All values below are estimates from a machine-learned model of what the named method would give, not calculations or measurements. Some random noise has been added.

Next is a pair of adjacent defects in Y2O3 comprising the Ta-on-Y substitution and Nb at a site normally held by Y, where estimated HSE06 puts the complex binding energy (sum of the two neutral formation energies minus that of the neutral pair) at -0.8 eV.
Going by estimated r2SCAN, the dopant segregation energy for one H atom in an interstitial position at the MoSi2/Ge(001) interface (remark: an idealized interface) should be -1.0 eV.
Here the bulk-to-interface transfer energy (dopant energy at the best interface site minus that in the semiconductor) for one Ru atom in an interstitial position at the buried interface of Ru2Si-covered SiGe(110) (remark: an idealized interface) is given by estimated r2SCAN as about -1.64 eV.
Using estimated HSE06, we find that the neutral-state binding energy for a complex of an interstitial Ni atom and O at a site normally held by Si at nearest-neighbour separation in silicon is 1.7 eV.
Estimated pair binding energy (neutral charge states, negative if unbound) for Ru at an interstitial site paired with substitutional In on the Si site at nearest-neighbour distance in Si (estimated HSE06): about 1.0 eV.
The estimated HSE06 value of the neutral-pair binding energy (positive when the pair is more stable than its separate neutral parts) for In at a site normally held by Mo directly beside Co at a site normally held by Mo in MoS2 (P63/mmc) is 1.0 eV.
Result for the Ag(111)/rutile-type OsO2(101) interface after the addition of N at a coverage of 0.54 ML (remark: not checked against measurements), estimated r2SCAN level, film-substrate work of separation (including relaxation, with the impurity remaining on the surface where it is more stable): 0.52 J/m2.
In estimated HSE06, the pair stabilization energy (energy saved by combining two neutral defects into a neutral complex) associated with the nearest-neighbour configuration of Be on a host lattice site and the Zn_i defect in germanium is 1.7 eV.
[estimated r2SCAN] The interfacial dopant segregation energy for an interstitial O atom in the interfacial region of Zr5Ge3 (Mn5Si3 type)/Si(110) (remark: an idealized interface) is about -0.6 eV.
The entry for the ZnBiV complex in Si records the estimated HSE06 total binding energy (neutral cluster relative to all its separate neutral parts, positive if bound) as about 4.13 eV.
Next is the C monovacancy adjacent to interstitial Ag in SiC (P63mc), where estimated HSE06 puts the neutral complex binding energy at 5.3 eV.
Within estimated HSE06, the neutral-state binding energy for the nearest-neighbour configuration of one Fe atom in an interstitial position and substitutional Sc in Si (Fd-3m) comes to 2.27 eV.
Estimated r2SCAN+rVV10 puts the relaxed work of separation (impurity left on the energetically preferred surface) for a film of NiAl(110) on Y-ended YB2(11-21) (aluminium diboride structure) with 2.1e14 atoms/cm² of S at the interface (remark: this method has passed no lab check, and failed one on pairs that react) at 1.3 J/m2.
This section concerns the 1NN complex of an interstitial Ag atom with Se occupying one P site in GaP (remark: all defects neutral), whose pairwise binding energy in estimated HSE06 is -0.1 eV.
Result for one N atom in an interstitial position located at the Si(001)/Nb3Pt boundary (remark: an idealized interface), estimated r2SCAN level, dopant segregation energy: about -2.2 eV.
Using estimated r2SCAN, we find that the interface segregation energy for Mg at a site normally held by Ge at the interface that Ge(001) forms with Re (remark: an idealized interface) is -2.1 eV.
The pair dissociation energy (energy needed to split the neutral pair into isolated neutral defects) that estimated HSE06 assigns to one Cu atom adsorbed on the sheet adjacent to Co at a site normally held by W in monolayer WSe2 is 2.5 eV.
